| formula | symmetry | system | functional | remark | result |
|---|---|---|---|---|---|
| Cu9Cd2GaSe12(31-2) | Cm | - | ML-r2SCAN | - | specific surface energy 0.39 J/m2 |
| amorphous Cu44Zr43N13 | - | - | ML-r2SCAN | a learned potential made the glass | per-atom formation energy -0.43 eV per atom |
| Ge6Mo3WO24 | P21 | O vacancy, in the growth that favours it most | ML-r²SCAN with HSE06 band edges | further charges may be stable | formation energy with the Fermi level at midgap -0.14 eV |
| NaCrSe2 | R-3m | Cl on Se's site, in the growth that favours it most | ML-r²SCAN with HSE06 band edges | further charges may be stable | formation energy with the Fermi level at midgap 0.60 eV |
| ScPt/GaSb(110) interface | - | - | ML-r2SCAN | - | interfacial energy 0.39 J/m2 |
| RbInSe | Cmcm | - | ML-r²SCAN+rVV10 | - | enthalpy of formation -0.94 eV per atom |
| amorphous Co84P8Ge8 | - | - | ML-r2SCAN | a learned potential made the glass; the modulus is about 15% above a fully relaxed glass's | Young's modulus E 150 GPa |
| Rb3VO3S | P2_1/m | - | ML-r2SCAN | - | ε_inf 2.89 |
| CaLa3Ge2 | Pmc2_1 | - | ML-r2SCAN | - | elastic shear modulus 23.5 GPa |
| Tl2YCeSe4 | P2/m | - | ML-r²SCAN+rVV10 | - | electron effective mass m* 4.8 m₀ |
| ScIr/Ge(110) interface | - | - | ML-r²SCAN with HSE06 band edges | this method failed a lab check | φBn 0.39 eV |
| Mg2BPN4 | P2/m | - | ML-r2SCAN | - | effective mass of holes 1.07 m₀ |
| fcc gallium | - | dilute solid solution of bismuth | ML-r2SCAN | - | heat of solution ΔH_sol from the pure element 1.20 eV |
| Dy(0001) contact to CrN(100) | - | - | ML-r²SCAN+rVV10 with HSE06 band edges | this method failed a lab check; 4f levels left out | φBn 0.49 eV |
| Ta2Ti3Al3SnO15 | P2_1 | - | ML-r²SCAN+U and HSE06 | - | ε_inf 4.77 |
| KHBrCl | Cm | - | ML-r²SCAN+rVV10 | - | predicted band gap 5.32 eV |
| MgLaGaSiO6(211) | P4/nmm | - | ML-r2SCAN | - | ionization potential 6.49 eV |
| TaB2(10-11) on a Ca4Sb2O(001) substrate | - | - | ML-r²SCAN+rVV10 | this method failed a lab check | W_sep 1.07 J/m2 |
| Mg7Hg8AlO16 | C2/m | - | ML-HSEsol | - | predicted band gap 0.00 eV |
| SrCl2F8(312) | I422 | - | ML-r²SCAN+rVV10 | - | specific surface energy 0.26 J/m2 |
| amorphous As89Ti11 oxide | - | - | ML-r²SCAN+rVV10 | a learned potential made the glass | material density 4.03 g/cm^3 |
| CuAu(101) deposited on β-silicon nitride-type Si3N4(10−10) | - | - | ML-r²SCAN+rVV10 | this method failed a lab check | W_sep 1.68 J/m2 |
| Mo3Si/GaP(100) interface | - | - | ML-r2SCAN | - | interfacial energy 1.27 J/m2 |
| praseodymium orthotantalate | I4_1/amd | - | ML-r2SCAN | - | static dielectric constant ε0 10.4 |
| ScCo4Ru | Pmm2 | - | ML-PBEsol | - | elastic shear modulus 77 GPa |
| amorphous Mo oxynitride with 39% N | - | - | ML-r²SCAN+rVV10 | a learned potential made the glass | per-atom formation energy -1.58 eV per atom |
| NiY2F8(011) | P2_1/c | from the bulk band edges | ML-r²SCAN+U | - | ionization potential 8.56 eV |
| CrTi2Te4(20-1) | C2/m | - | ML-r2SCAN | - | vacuum work function 4.46 eV |
| Be(0001) deposited on ZrO2-terminated BaZrO3(001) | - | - | ML-r²SCAN+rVV10 with HSE06 band edges | - | φBn 1.88 eV |
| Cs2NaMnF6 | C2/m | - | ML-r²SCAN+U | - | enthalpy of formation -3.02 eV per atom |
| AcNiGa | P63mc | - | ML-PBEsol | - | bulk modulus 69 GPa |
| In6SiGe3B2C4S8 | P-1 | - | ML-HSE06 | - | predicted band gap 1.38 eV |